Learned estimates of DFT results for known or invented materials

We ran ML-r2SCAN on AgZr6Zn5 [No. 65] and found that its total density of states (TDOS) at EF is 0.576 per eV per atom.
We ran ML-r2SCAN on FeRh3Si3 [No. 62] and found that its total density of states (TDOS) at EF is 0.319 per eV per atom.